{"formula": "amorphous Y0.7Mg0.3O1.35 on monolayer WS2", "xc": "ML-r2SCAN with hybrid band edges", "remark": "a learned potential made the glass; this method failed a lab check", "conduction band offset (Y0.7Mg0.3O1.35 minus WS2) [eV]": 3.08}
{"formula": "Zr12V5Co10Ir3Ru2", "sg": "Cm", "xc": "ML-DFT (r2SCAN)", "compression modulus [GPa]": 173}
{"formula": "junction between ZnCdSe (Zn fraction 0.6875) and InAlP (In fraction 0.75), coherently strained to (110)-oriented GaAs0.5P0.5", "xc": "ML-HSE06 + SOC", "remark": "this method failed a lab check", "CBO (In0.75Al0.25P − Zn0.6875Cd0.3125Se) [eV]": 0.15}
{"formula": "a-Fe0.59Hf0.27Si0.14", "xc": "ML-DFT (r2SCAN)", "remark": "a learned potential made the glass", "formation energy E_f [eV atom⁻¹]": -0.13}
{"formula": "Tm6Nb2C7", "sg": "P4332", "case": "(100) surface", "xc": "ML-DFT (r2SCAN)", "surface energy γ [J m⁻²]": 1.41}
{"formula": "melt-quenched amorphous Sr0.72Si0.28O1.28", "xc": "an ML model of a learned potential", "ρ [g/cm³]": 4.04}
{"formula": "Li2Mg5N4", "sg": "I-42m", "xc": "ML-DFT (r2SCAN)", "electronic part of the relative permittivity at the r²SCAN level": 4.84}
{"formula": "Pd4Zn", "sg": "No. 87", "xc": "ML-DFT (r2SCAN)", "formation energy from the elements [eV atom⁻¹]": -0.27}
{"formula": "MoIr2", "sg": "Immm", "case": "(101) surface", "xc": "an ML model of the study of adsorption in HSE06+D4 (starting from r2SCAN's structures)", "ΔE_ads of H (HSE06-D4) [eV]": -0.87}
{"formula": "Hf2TbCd", "sg": "No. 187", "xc": "ML-DFT (r2SCAN)", "compression modulus [GPa]": 81}
{"formula": "NaLa2As2N7", "sg": "C2/c", "xc": "ML-DFT (r2SCAN)", "high-frequency dielectric constant": 5.27}
{"formula": "KHF2", "sg": "No. 140", "xc": "ML-r2SCAN+rVV10", "CBM effective mass [m0]": 0.56}
{"formula": "Nb3Pt/Ge (001) Schottky contact", "xc": "ML-r2SCAN with HSE06 band edges", "remark": "this method failed a lab check", "electron barrier height [eV]": 0.51}
{"formula": "a-Ca0.9Hf0.1O1.1/InAs interface", "xc": "ML-r2SCAN with hybrid band edges", "remark": "a learned potential made the glass; this method failed a lab check", "conduction band offset (Ca0.9Hf0.1O1.1 minus InAs) [eV]": 2.89}
{"formula": "Rb3AlSiF10", "sg": "No. 127", "xc": "ML-hybrid DFT (HSE06)", "high-frequency dielectric constant": 1.93}
{"formula": "K2In5Ga5Co8", "sg": "Fmm2", "xc": "ML-DFT (r2SCAN)", "remark": "without LO-TO splitting", "maximum zone-center phonon frequency (no LO-TO splitting) [cm^-1]": 293}
{"formula": "ErCrI4", "sg": "No. 55", "xc": "ML-DFT (r2SCAN)", "remark": "4f levels left out", "estimated Eg [eV]": 0.51}
{"formula": "junction between AlGaAs (Al fraction 0.75) and HgZnSe (Hg fraction 0.125), coherently strained to (110)-oriented GaAs", "xc": "ML-HSE06 + SOC", "remark": "this method failed a lab check", "CBO (Hg0.125Zn0.875Se − Al0.75Ga0.25As) [eV]": -0.52}
{"formula": "(010)-oriented Sr2RhPt surface", "sg": "No. 38", "xc": "ML-DFT (r2SCAN)", "work function φ [eV]": 2.42}
{"formula": "(0001)-oriented HfSe2 surface", "sg": "No. 194", "case": "from the bulk band edges", "xc": "ML-r2SCAN+rVV10", "ionization potential [eV]": 5.91}
{"formula": "(001)-oriented SbVO4 surface", "sg": "No. 129", "xc": "ML-r2SCAN+rVV10", "ionization potential [eV]": 5.65}
{"formula": "Na2AgBi", "sg": "No. 63", "case": "Sn_Bi defect", "xc": "ML-hybrid DFT (HSE06)", "remark": "further charges may be stable", "(0/+) defect level above the top of the valence band [eV]": 0.04}
{"formula": "amorphous Si29S52Te19", "xc": "ML-r2SCAN+rVV10", "remark": "a learned potential made the glass", "elastic modulus [GPa]": 12.7}
{"formula": "cubic Li2S (110)/cubic YN (100) heterojunction", "xc": "ML-r2SCAN+rVV10 with HSE06 band edges", "VBO (Li2S − YN) [eV]": -1.38}